triclinic Rh2GeS5 [P-1] by ML-r2SCAN+rVV10 -> isotopically pure average lattice thermal conductivity at 300 K (r2SCAN, BTE) 16 W/m-K
triclinic Ag3LaS3 [P1], calculated at 300 K by ML-r2SCAN -> lattice thermal conductivity without isotope scattering 0.5 W/m-K
SrCaMgAs2 [Cmc21], at 300 K by ML-r2SCAN+rVV10 -> lattice thermal conductivity without isotope scattering 2.9 W/m-K
PrHfF7 [P21], at 300 K by ML-r2SCAN -> lattice thermal conductivity without isotope scattering 0.9 W/m-K